{"formula": "Zr(10-10)/single-layer Bi2Se3 contact", "xc": "ML-r2SCAN+rVV10 with HSE06 band edges", "remark": "this method failed a lab check", "electron barrier [eV]": -0.45}
{"formula": "non-crystalline Ge51Te38Ga11", "xc": "ML-r2SCAN+rVV10", "remark": "a learned potential made the glass", "density [g/cm³]": 5.41}
{"formula": "Li4CdBi2", "sg": "R-3m", "xc": "ML-hybrid DFT (HSE06)", "estimated band gap [eV]": 0.16}
{"formula": "face-centered cubic Pt", "case": "dilute Sb impurity", "xc": "ML-DFT (r2SCAN)", "heat of solution from its element [eV]": -0.57}
{"formula": "non-crystalline Al2O3-MgO-SiO2 (molar ratio 37:32.9:30.1)", "xc": "an ML model of a learned potential", "density [g/cm³]": 2.73}
{"formula": "C9H12N4S2", "sg": "Fdd2, No. 43", "xc": "ML-r2SCAN+rVV10", "electron effective mass [m_e]": 5.1}
{"formula": "TlSbSe2", "sg": "R-3m, No. 166", "xc": "ML-rev-vdW-DF2", "estimated band gap [eV]": 0.00}
{"formula": "Hf-terminated orthorhombic perovskite-type SrHfO3(010) covered by Zr(0001)", "xc": "ML-r2SCAN+rVV10 with HSE06 band edges", "electron barrier [eV]": 1.47}
{"formula": "Cd2SbAs", "sg": "P2_1/c, No. 14", "case": "P on the As site (P_As)", "xc": "ML-DD-RSH-CAM", "remark": "further charges may be stable", "transition level above valence band (+1/0) [eV]": 0.01}
{"formula": "Nb4MoSb10", "sg": "R3m, No. 160", "xc": "ML-r2SCAN+rVV10", "formation energy [eV/atom]": -0.20}
{"formula": "MoBaTe3", "sg": "R-3, No. 148", "case": "Mo_Ba–Ba_Mo double antisite, charge: 0", "xc": "ML-r2SCAN+rVV10", "energy to exchange two nearby atoms [eV]": 3.18}
{"formula": "MgCdTe2", "sg": "P3m1, No. 156", "case": "Li on the Mg site (Li_Mg)", "xc": "ML-hybrid DFT (HSE06)", "remark": "further charges may be stable", "transition level above valence band (0/-1) [eV]": 0.16}